{"compound": "Zr (10-10) [P6_3/mmc] on top of Ta3N5 (001) [Cmcm]", "method": "ML-r2SCAN+rVV10 with HSE06 band edges", "remark": "this method failed a lab check", "electron barrier [eV]": 0.06}
{"compound": "Pm-3m Ti3InN(100) on P63mc AlN(11-20)", "method": "ML-r2SCAN+rVV10 with HSE06 band edges", "remark": "this method failed a lab check", "electron barrier [eV]": 2.46}
{"compound": "Pm-3m BaMoO3(100) on F-43m GaAs(100)", "method": "ML-r2SCAN+rVV10 with HSE06 band edges", "remark": "this method failed a lab check", "electron barrier [eV]": 0.55}
{"compound": "Ti (0001) [P6_3/mmc] on top of AlGa3N4 (010) [Cm] [wurtzite (11-20)]", "method": "ML-r2SCAN+rVV10 with HSE06 band edges", "remark": "this method failed a lab check", "electron barrier [eV]": 1.07}
{"compound": "Co (100) [Fm-3m] on top of Ca2GeO4 (010) [Pnma]", "method": "ML-r2SCAN+rVV10 with HSE06 band edges", "remark": "this method failed a lab check", "electron barrier [eV]": 1.30}
{"compound": "MoSi2 (110) [I4/mmm] on top of MoTe2 (0001) [P6_3/mmc]", "method": "ML-r2SCAN+rVV10 with HSE06 band edges", "remark": "this method failed a lab check", "electron barrier [eV]": 0.30}
{"compound": "C2/m NbTe2(20-1) on P3121 Se(10-10)", "method": "ML-r2SCAN+rVV10 with HSE06 band edges", "remark": "this method failed a lab check", "electron barrier [eV]": 1.06}
{"compound": "P-6m2 NbN(10-11) on 6H SiC(0001)B", "method": "ML-r2SCAN+rVV10 with HSE06 band edges", "remark": "this method failed a lab check", "electron barrier [eV]": 0.85}
{"compound": "PrPt2 (100) [Fd-3m] on top of RbSmO2 (0001) [R-3m]", "method": "ML-r2SCAN+rVV10 with HSE06 band edges", "remark": "this method failed a lab check; 4f levels left out", "electron barrier [eV]": 3.89}
{"compound": "Pt (100) [Fm-3m] on top of KN3 (001) [I4/mcm]", "method": "ML-r2SCAN+rVV10 with HSE06 band edges", "remark": "this method failed a lab check", "electron barrier [eV]": 3.53}
{"compound": "ThNi2 (10-11) [P6/mmm] on top of LiZnN (100) [F-43m]", "method": "ML-r2SCAN+rVV10 with HSE06 band edges", "remark": "this method failed a lab check", "electron barrier [eV]": 0.52}
{"compound": "ZrRu (110) [Pm-3m] on top of K2SiF6 (111) [Fm-3m]", "method": "ML-r2SCAN+rVV10 with HSE06 band edges", "remark": "this method failed a lab check", "electron barrier [eV]": 3.10}
{"compound": "Ag (100) [Fm-3m] on top of MgS (100) [Fm-3m], lattice match 2", "method": "ML-r2SCAN+rVV10 with HSE06 band edges", "remark": "this method failed a lab check", "electron barrier [eV]": 1.38}
{"compound": "Fm-3m HoAs(100) on Pm-3m SrZrO3(100)", "method": "ML-r2SCAN+rVV10 with HSE06 band edges", "remark": "this method failed a lab check; 4f levels left out", "electron barrier [eV]": 1.26}
{"compound": "Fe (100) [Im-3m] on top of NaBr (100) [Fm-3m]", "method": "ML-r2SCAN+rVV10 with HSE06 band edges", "remark": "this method failed a lab check", "electron barrier [eV]": 1.24}
{"compound": "PdSb2 (110) [Pa-3] on top of GaPO4 (10-12) [P3_121]", "method": "ML-r2SCAN+rVV10 with HSE06 band edges", "remark": "this method failed a lab check", "electron barrier [eV]": 2.72}
{"compound": "PtSe2 (0001) [P-3m1] on top of ZrSiO4 (110) [I4_1/amd], lattice match 2", "method": "ML-r2SCAN+rVV10 with HSE06 band edges", "remark": "this method failed a lab check", "electron barrier [eV]": 2.06}
{"compound": "ThRh3 (110) [Pm-3m] on top of NaInS2 (10-14) [R-3m]", "method": "ML-r2SCAN+rVV10 with HSE06 band edges", "remark": "this method failed a lab check", "electron barrier [eV]": 0.48}
{"compound": "TaN (100) [Fm-3m] on top of Ge (111) [Fd-3m]", "method": "ML-r2SCAN+rVV10 with HSE06 band edges", "remark": "this method failed a lab check", "electron barrier [eV]": 0.93}
{"compound": "YH2 (111) [Fm-3m] on top of Ag2BaS2 (0001) [P-3m1]", "method": "ML-r2SCAN+rVV10 with HSE06 band edges", "remark": "this method failed a lab check", "electron barrier [eV]": -0.07}
{"compound": "P63/mmc Er(10-10) on P21/c As2S3(010)", "method": "ML-r2SCAN+rVV10 with HSE06 band edges", "remark": "this method failed a lab check; 4f levels left out", "electron barrier [eV]": 1.39}
{"compound": "Fd-3m LaRu2(100) on Pnma PbCl2(001), fit 3", "method": "ML-r2SCAN+rVV10 with HSE06 band edges", "remark": "this method failed a lab check", "electron barrier [eV]": 0.80}
{"compound": "Ta (100) [Im-3m] on top of BiPO4 (0001) [P3_121]", "method": "ML-r2SCAN+rVV10 with HSE06 band edges", "remark": "this method failed a lab check", "electron barrier [eV]": 1.87}
{"compound": "WC (11-20) [P-6m2] on top of Ba2ZnBi2 (010) [Ibam]", "method": "ML-r2SCAN+rVV10 with HSE06 band edges", "remark": "this method failed a lab check", "electron barrier [eV]": 0.10}
{"compound": "NiB (111) [Cmcm] on top of RbSmO2 (10-14) [R-3m], lattice match 3", "method": "ML-r2SCAN+rVV10 with HSE06 band edges", "remark": "this method failed a lab check; 4f levels left out", "electron barrier [eV]": 2.28}
{"compound": "Pd (100) [Fm-3m] on top of Li2Te (111) [Fm-3m]", "method": "ML-r2SCAN+rVV10 with HSE06 band edges", "remark": "this method failed a lab check", "electron barrier [eV]": 1.11}
{"compound": "Mo (110) [Im-3m] on top of Cu3TaS4 (100) [P-43m], lattice match 2", "method": "ML-r2SCAN+rVV10 with HSE06 band edges", "remark": "this method failed a lab check", "electron barrier [eV]": 1.26}
{"compound": "Pt2Si (101) [I4/mmm] on top of Sr3P4 (010) [Fdd2]", "method": "ML-r2SCAN+rVV10 with HSE06 band edges", "remark": "this method failed a lab check", "electron barrier [eV]": 0.73}
{"compound": "Pm-3m RuAl(110) on R-3m Ca2AsI(0001)", "method": "ML-r2SCAN+rVV10 with HSE06 band edges", "remark": "this method failed a lab check", "electron barrier [eV]": 1.10}
{"compound": "In (001) [I4/mmm] on top of NaInSe2 (11-20) [R-3m]", "method": "ML-r2SCAN+rVV10 with HSE06 band edges", "remark": "this method failed a lab check", "electron barrier [eV]": 0.10}
{"compound": "LuMg (100) [Pm-3m] on top of AcOBr (001) [P4/nmm]", "method": "ML-r2SCAN+rVV10 with HSE06 band edges", "remark": "this method failed a lab check", "electron barrier [eV]": 0.60}
{"compound": "ScPt (110) [Pm-3m] on top of CsPbBr3 (010) [Pnma]", "method": "ML-r2SCAN+rVV10 with HSE06 band edges", "remark": "this method failed a lab check", "electron barrier [eV]": 0.52}